# Predictions of a model fitted to DFT for materials that may not exist

1. non-crystalline lutetium silicon yttrium oxynitride (Si/(Lu+Si+Y) = 0.37, Y/(Lu+Si+Y) = 0.18, N/(N+O) = 0.34): ML-r²SCAN with HSE06's shift (remark: a learned potential made the glass; this method failed a lab check) estimated band gap energy by the Tauc method 4.19 eV
2. (100) K4V3O10 surface [I4/mmm, tetragonal]: ML-r²SCAN r²SCAN adsorption energy of N 1.26 eV
3. CaCo5 [P6/mmm], (10-11) surface: ML-r²SCAN specific surface energy 1.79 J/m^2
4. amorphous SiO2/HfO2 stack with an oxide layer whose cations are 50% germanium and 50% thallium: ML-r²SCAN (remark: a learned potential made the glass; this method failed a lab check; the HfO2 is largely crystalline) threshold-voltage change (ΔV_TH) -0.807 V